Estimated by a model fitted to DFT

## P6/mmm ZrB2(0001) on R-3m Ba3V2O8(0001)
estimated r2SCAN+rVV10 results
remark: this method failed a lab check: work of separation
interfacial work of separation: 0.44 J m-2